Estimates, from a fitted model

# ML-estimated atomic volume [Å³ per atom]; ML-estimated characteristic Debye temperature [K]; ML-estimated formation enthalpy [eV/atom]
LiCrO6Se2 is 12.85, 368, -1.54
Zn2S3Pb5H6CO21 is 12.28, 268, -1.42
Ag6Tm3P5O20 is 12.88, 323, -2.33
Fe2SmNaCs2Cl12 is 28.7, 172, -1.81
FeAlSe5Cl3O5 is 20.4, 234, -1.09
AgNdGe is 21.8, 294, -0.69
Sm2CdCoO5 is 13.17, 357, -2.63
Hg6As4PbBr6 is 28.2, 131, -0.43
Mo8Rb5PH6O32 is 14.68, 265, -1.95
Ho3Te2 is 28.0, 193, -1.27
NbAg3S4 is 25.1, 182, -0.52
K2Co2H7C2IO13 is 11.48, 322, -1.27
SnCs2H6O6 is 12.85, 258, -1.45
KC3O3N4H5Mo is 12.11, 272, -0.60
MoMg6La2P8 is 21.0, 377, -0.91
CaSiSb11Ir4 is 23.2, 260, -0.40
Rb2SbTe2 is 43.0, 127, -0.81
B4CBr6O is 25.8, 153, -0.52
Na5S6Bi2 is 23.3, 233, -0.92
InErS2O is 19.15, 270, -2.05
Ba3AsN is 30.7, 167, -0.99
Ni2Ce3Ge2N3 is 15.91, 337, -1.20
Ca5AlSb2H15Cl4 is 15.61, 289, -0.85
GdBPd2 is 15.76, 251, -0.71
P-31c FeHfBr6 is 29.2, 138, -1.32
Nd3Si2Se8Br is 25.6, 220, -1.50
InSc2Ge2 is 19.58, 307, -0.73
NBH3C6F5 is 11.31, 239, -0.92
Ca2MnO6Y is 12.12, 548, -3.01
TbAu2Al2 is 19.21, 238, -0.74
Fm-3m NaSb3H3 is 21.4, 172, 0.00
Eu6SrSe3B6H2O26 is 11.91, 391, -2.60